| compound | space group | theory | cohesive energy including spin-orbit coupling [eV atom⁻¹] |
|---|---|---|---|
| Ca1 Ti1 Zr1 | P6̄2m, No. 189 | ML-r2SCAN | 3.86 |